Approximate values from a learned model for real and hypothetical materials (not first-principles results)

[ML-r2SCAN meta-GGA] orthorhombic Ag₇S₂Br₃ (Cmc2₁, #36), (110) slab: ionisation energy = 5.92 eV
[ML-r2SCAN+rVV10] Rh(111) on Ti-ended Ti3AlC2(0001) (312 MAX structure) (remark: this method failed a lab check): W_sep = 6.10 J/m^2
[ML-r2SCAN meta-GGA] a-Mg₀.₅₇Si₀.₃₇Al₀.₀₆O₁.₄ (remark: a learned potential made the glass): energy of formation = -2.94 eV per atom
[ML-r2SCAN+rVV10 with HSE06 band edges] film of NiAl(110) on Sn-ended SrSnO₃(010): electron injection barrier = 0.58 eV
[ML-HSE06 hybrid DFT] Sc4CoBi (C2/c): estimated bandgap = 0.00 eV
[ML-r2SCAN meta-GGA] KAu(N3)4 (C2/c), (001) surface: ionisation energy = 6.44 eV
[ML-r2SCAN+U] tetragonal KCoO₂ (P4/nmm, #129) (remark: without LO-TO splitting): highest Γ-point phonon frequency = 725 cm-1
[ML-r2SCAN meta-GGA] orthorhombic Mg₇Pd₂In₂ (Immm, #71): plasma energy ħω_p = 5.43 eV
[ML-r2SCAN+rVV10, quasi-harmonic to first order] tetragonal Zn₃Cu₂Si₂Ag₄GeTe₁₂ (I-42m, #121): direction-averaged linear expansion coefficient αL(300 K) computed with the r2SCAN functional = 8.1 ppm/°C
[ML-r2SCAN+D4] trigonal Ba₂Sn₆Bi (P-3m1, #164): formation energy per atom = -0.41 eV per atom
[ML-r2SCAN meta-GGA] HfZr3C2 (Pmn21): formation energy per atom = -0.72 eV per atom
[ML-r2SCAN meta-GGA] a-Si₀.₃₈Sc₀.₃₂La₀.₃O₁.₆₉ (remark: a learned potential made the glass): energy of formation = -3.44 eV per atom